Calculated results with some random noise added

When a complex of Al substituting for Si and P replacing a Si atom in zircon-type ZrSiO4 is calculated with approximate HSE06, the transition level for 0/-2 relative to the VBM is 5.85 eV. We ran approximate HSE06 on a fluorine atom occupying an oxygen site next to a V_Al vacancy in α-Al2O3 in R-3c (remark: the host may rearrange around F_O–v_Al(+1)) and found that its (+1/0) level measured from the valence band maximum is 0.97 eV. We ran approximate HSE06 on Ca on the Al sublattice as a nearest neighbour of the Hf-on-Al substitution in wurtzite AlN and found that its +1/0 level, VBM-referenced is 0.67 eV. When Nb on Zr's site next to interstitial F in monoclinic ZrO2 in P21/c is calculated with approximate HSE06 (remark: Nb_Zr–F_i can rearrange into a lower defect), the ε(-1/-2) above the valence band maximum is 4.41 eV. We ran approximate HSE06 on a complex of substitutional oxygen on the carbon sublattice and oxygen in place of one carbon atom in C in Fd-3m and found that its 0/-1 level, VBM-referenced is 4.42 eV. We ran approximate HSE06 on a F_i interstitial beside tin replacing a hafnium atom in monoclinic HfO2 (remark: Sn_Hf–F_i can rearrange into a lower defect) and found that its location of ε(0/-1) above the valence band edge is 2.05 eV. When Cl on C's site next to interstitial C in 4H-SiC is calculated with approximate HSE06 (remark: Cl_C–C_i(0) has rearranged away from the named sites; Cl_C–C_i(-1) has rearranged away from the named sites), the ε(0/-1) referenced to the valence band edge is 2.93 eV. When a vacancy on the O sublattice with one F atom in place of a host O atom as its nearest neighbour in cubic Sc2O3 in Ia-3 is calculated with approximate HSE06, the E(+2/+1) − E_VBM is 4 eV.